formula; space group; theory; reflectance at a wavelength of 550 nm [%]
Hf2C; P-3m1; ML-r2SCAN meta-GGA; 35
ScHf4N5; I4/m, tetragonal; ML-r2SCAN meta-GGA; 92
La2AuPdP2O2; P-4m2, tetragonal; ML-r2SCAN meta-GGA; 28
GaPd4Zn2Sn; P4/mmm, tetragonal; ML-r2SCAN meta-GGA; 45
YbAu2; Imma, orthorhombic; ML-r2SCAN meta-GGA; 57
Mg4Ni2In5; P2/m, monoclinic; ML-r2SCAN meta-GGA; 75
Sc4Ag3Ti16; P4/mmm, tetragonal; ML-r2SCAN meta-GGA; 57
La2Pt4CuSi3; P-4m2; ML-r2SCAN meta-GGA; 45
SrPdCuGeSi; P4/nmm, tetragonal; ML-r2SCAN meta-GGA; 64
CaVB3; Cmcm, orthorhombic; ML-r2SCAN meta-GGA; 46
Pd5Ag2Sn; I4/mmm, tetragonal; ML-r2SCAN meta-GGA; 63
LaY3Sb4Pd4; Cmmm; ML-r²SCAN+rVV10; 46
Ca4BiPdC2N2O; P3m1, trigonal; ML-r2SCAN meta-GGA; 28
CaNiPt2Al4; R-3m; ML-r2SCAN meta-GGA; 52
LaSc3Se2; P4/mmm, tetragonal; ML-r2SCAN meta-GGA; 47
ScTa2Ir5B2; Cmmm; ML-r2SCAN meta-GGA; 51
TbRuGe3; I4mm, tetragonal; ML-r2SCAN meta-GGA; 55
La2TiTh3P4; P-4m2, tetragonal; ML-r2SCAN meta-GGA; 38
OsCuAsS; P4/nmm, tetragonal; ML-r2SCAN meta-GGA; 43
Al3GaCu9AgRh2; R3m, rhombohedral; ML-r2SCAN meta-GGA; 59
MgSc3Al3CoNi; Cmc21, orthorhombic; ML-r2SCAN meta-GGA; 55
LaY3Cu4P4; Pbam, orthorhombic; ML-r2SCAN meta-GGA; 43
Ba2Pd4Pt3In; P-4m2, tetragonal; ML-r2SCAN meta-GGA; 53
Pt3AgAl3Si2; P-62m, hexagonal; ML-r2SCAN meta-GGA; 52
Ca2Ni3GaRh4; P-4m2, tetragonal; ML-r2SCAN meta-GGA; 62
RbBi2F8; C2/m, monoclinic; ML-r2SCAN meta-GGA; 6
Ba3MgSc6Nb3Zn22; P4/mbm; ML-r2SCAN meta-GGA; 56
Al2Ga17; P63/mmc; ML-r2SCAN meta-GGA; 90
Bi6AgZn5; Cmmm, orthorhombic; ML-r2SCAN meta-GGA; 68
Ta9C8N; P2/m, monoclinic; ML-r2SCAN meta-GGA; 60
Ti3AuN; Cmcm, orthorhombic; ML-r2SCAN meta-GGA; 54
Ca2Cu3Au; Fmmm, orthorhombic; ML-r2SCAN meta-GGA; 56